Calculated results with some random noise added

approximate hybrid DFT (HSE06) run on wurtzite GaN (P63mc), Zn on Ga's site next to a vacancy of Ga (remark: Zn_Ga–v_Ga(0) can rearrange into a lower defect; the host may rearrange around Zn_Ga–v_Ga(0); Zn_Ga–v_Ga can rearrange into a lower defect) finished: binding energy of the complex for neutral pair from neutral constituents (positive = bound) = 1.65 eV
approximate hybrid DFT (HSE06) run on monoclinic hafnium dioxide, copper in an interstitial position neighboring a sulfur dopant on an oxygen site (remark: S_O–Cu_i(+6) may not be converged; a level of S_O–Cu_i may be missing) finished: binding energy of the complex for S_O^+4 + Cu_i^+2 → (S_O–Cu_i)^+6 (positive = bound) = -1.43 eV
approximate hybrid DFT (HSE06) run on alpha-aluminium oxide, yttrium dopant on an aluminum site neighboring a lanthanum dopant on an aluminum site (remark: some electrons of La_Al–Y_Al(-2) may be the host's own) finished: binding energy of the complex for La_Al^0 + Y_Al^0 + 2 e⁻ → (La_Al–Y_Al)^-2 (positive = bound) = 0.52 eV